1. monoclinic Ga3PdSi2 in Cm, No. 8: ML-r2SCAN intrinsic resistivity at 300 K 31.8 μΩ-cm
2. tetragonal Au5CoY in P4/mmm, No. 123: ML-r2SCAN intrinsic resistivity at 300 K 18.2 μΩ-cm
3. Mg3Mn2N4 in R-3m: ML-PBEsol intrinsic resistivity at 300 K 89 μΩ-cm
4. hexagonal CaMo3N6 in P6322, No. 182: ML-r2SCAN intrinsic resistivity at 300 K 135 μΩ-cm
5. cubic BaNa3Nb4O12 in Im-3, No. 204: ML-r2SCAN intrinsic resistivity at 300 K 29.2 μΩ-cm
6. HoMnFe4 in P63mc: ML-PBEsol with spin–orbit coupling intrinsic resistivity at 300 K 48 μΩ-cm
7. tetragonal Au5Mg4Mn in P4/mmm, No. 123: ML-PBEsol with spin–orbit coupling intrinsic resistivity at 300 K 9.2 μΩ-cm
8. rhombohedral GeHfPd4Sb3W3 in R3m, No. 160: ML-r2SCAN intrinsic resistivity at 300 K 97 μΩ-cm
9. monoclinic Te8Zr5 in C2/m, No. 12: ML-r2SCAN intrinsic resistivity at 300 K 124 μΩ-cm
10. tetragonal CeGe2Zn in I4/mmm, No. 139: ML-r2SCAN intrinsic resistivity at 300 K 65 μΩ-cm
11. orthorhombic As2Ba in Cmcm, No. 63: ML-PBEsol with spin–orbit coupling intrinsic resistivity at 300 K 78 μΩ-cm
12. monoclinic Ba2Ca3Sn4 in P21/c, No. 14: ML-r2SCAN intrinsic resistivity at 300 K 204 μΩ-cm
13. trigonal ScTe2 in P-3m1, No. 164: ML-PBEsol with spin–orbit coupling intrinsic resistivity at 300 K 42.5 μΩ-cm
14. PrHf8In7Cu in Pbcm: ML-r2SCAN intrinsic resistivity at 300 K 53 μΩ-cm
15. BiMnHf in P4/mnc: ML-PBEsol with spin–orbit coupling intrinsic resistivity at 300 K 110 μΩ-cm
16. orthorhombic Au4Pt2Y2Zn in Pmm2, No. 25: ML-r2SCAN intrinsic resistivity at 300 K 19.7 μΩ-cm